Properties predicted by machine learning (not simulated directly)

Formula & Space group & Case & Functional & Diffusion energy barrier [eV] \\
\hline
cubic strontium yttrium niobate & Pn-3 & migration of the oxygen vacancy, ion charge: -2, path: the easiest & ML-r2SCAN on a learned potential's paths & 0.64 \\
tetragonal V$_{4}$Sr$_{5}$O$_{15}$ & I-4 & migration of the strontium vacancy, ion charge: 2, path: the easiest & ML-HSE06 on a learned potential's paths & 1.09 \\
monoclinic ordered AgGaTe$_{0.125}$Se$_{0.875}$S & C2/c & migration of the sulfur vacancy, ion charge: -2, path: the easiest & ML-r2SCAN on a learned potential's paths & 0.91 \\
tetragonal Rh$_{2}$EuGe$_{2}$ & I4/mmm & migration of the europium vacancy, path: the easiest & ML-r2SCAN on a learned potential's paths & 2.72 \\
Ba3Sr3As2P4 & P-62m & Ba migration by the vacancy mechanism, charge: 2, path: the easiest & ML-HSE06 on a learned potential's paths & 1.10 \\
rhombohedral antimony trisulfide & R-3m & migration of the antimony vacancy, ion charge: 3, path: the easiest & ML-HSE06 on a learned potential's paths & 0.76 \\
tetragonal AgPd$_{9}$V$_{2}$ & I4$_{1}$md & migration of the palladium vacancy, path: the easiest & ML-r2SCAN on a learned potential's paths & 0.87 \\
triclinic AgH$_{3}$Se$_{5}$O$_{3}$Tc & P-1 & migration of the silver vacancy, ion charge: 1, path: the easiest & ML-HSE06 on a learned potential's paths & 0.50 \\
orthorhombic AlNi$_{4}$Sc & Cmmm & migration of the nickel vacancy, path: the easiest & ML-r2SCAN on a learned potential's paths & 1.00 \\
trigonal Tc$_{2}$HgO$_{8}$ & P-3 & migration of the mercury interstitial, ion charge: 2, path: the easiest & ML-r2SCAN on a learned potential's paths & 0.69 \\
orthorhombic CoFe$_{2}$Si$_{3}$ & Cmmm & migration of the iron vacancy, path: the easiest & ML-r2SCAN on a learned potential's paths & 2.04 \\
rhombohedral La$_{3}$AsS$_{3}$ & R3c & migration of the lanthanum interstitial, ion charge: 1, path: the easiest & ML-r2SCAN on a learned potential's paths & 1.21 \\
tetragonal Sc$_{2}$Ba$_{3}$O$_{5}$S & P4/mmm & migration of the barium vacancy, ion charge: 2, path: the easiest & ML-r2SCAN on a learned potential's paths & 2.05 \\
Ga2SbAs & P-4m2 & As migration by the interstitial mechanism, path: the easiest & ML-HSE06 on a learned potential's paths & 0.80 \\
BaAs2 & P21/c & Ba migration by the interstitial mechanism, path: the easiest & ML-HSE06 on a learned potential's paths & 0.56 \\
orthorhombic Nb$_{3}$TaCa$_{5}$O$_{15}$ & Ama2 & migration of the calcium interstitial, ion charge: 2, path: the easiest & ML-HSE06 on a learned potential's paths & 0.77 \\
triclinic U$_{2}$Tl$_{7}$KO$_{10}$ & P1 & migration of the thallium interstitial, ion charge: 2, path: the easiest & ML-HSE06 on a learned potential's paths & 0.23 \\
trigonal Ta$_{4}$Ba$_{5}$O$_{15}$ & P-3m1 & migration of the barium vacancy, ion charge: 2, path: the easiest & ML-HSE06 on a learned potential's paths & 1.03 \\
tetragonal Au$_{2}$Cu$_{6}$Nb$_{2}$Sr$_{3}$ & P4/nmm & migration of the copper vacancy, path: the easiest & ML-r2SCAN on a learned potential's paths & 0.94 \\
orthorhombic Y$_{5}$Ge$_{6}$ & Cmcm & migration of the yttrium vacancy, path: the easiest & ML-r2SCAN on a learned potential's paths & 1.84 \\
orthorhombic CdNb$_{6}$Hf$_{7}$Si$_{2}$ & Amm2 & migration of the silicon interstitial, path: the easiest & ML-r2SCAN on a learned potential's paths & 1.22 \\
trigonal ZrAcSbO$_{6}$ & P-31c & migration of the actinium interstitial, ion charge: 2, path: the easiest & ML-r2SCAN on a learned potential's paths & 1.77 \\
MgHo2Si2 & I4/mmm & Ho migration by the interstitial mechanism, path: the easiest & ML-r2SCAN on a learned potential's paths & 0.70 \\
orthorhombic ordered Mg$_{0.25}$Cd$_{0.75}$S & Pmn2$_{1}$ & migration of the cadmium vacancy, ion charge: 1, path: the easiest & ML-r2SCAN on a learned potential's paths & 0.88 \\
orthorhombic Bi$_{2}$SeTe$_{2}$ & Immm & migration of the bismuth interstitial, ion charge: 3, path: the easiest & ML-r2SCAN+rVV10 on a learned potential's paths & 0.70 \\
trippkeite (copper(II) metaarsenite) & - & migration of the copper vacancy, ion charge: 2, path: the easiest & ML-HSE06 on a learned potential's paths & 0.97 \\
CsRb2BiCl6 & P21/c & Cl migration by the interstitial mechanism, charge: -1, path: the easiest & ML-r2SCAN+rVV10 on a learned potential's paths & 0.45 \\
hexagonal zirconium digermanide & P6/mmm & migration of the germanium interstitial, path: the easiest & ML-r2SCAN on a learned potential's paths & 0.21 \\
monoclinic Eu$_{2}$CaSbO$_{6}$ & P2$_{1}$/c & migration of the oxygen vacancy, path: the easiest & ML-r2SCAN on a learned potential's paths & 0.87 \\
rhombohedral Sc$_{2}$SiTe & R-3m & migration of the scandium vacancy, path: the easiest & ML-r2SCAN on a learned potential's paths & 1.68 \\
orthorhombic silver copper sulfide & Pnma & migration of the silver interstitial, ion charge: 1, path: the easiest & ML-HSE06 on a learned potential's paths & 0.06 \\
cubic WSi & Fd-3m & migration of the silicon vacancy, path: the easiest & ML-r2SCAN on a learned potential's paths & 0.74 \\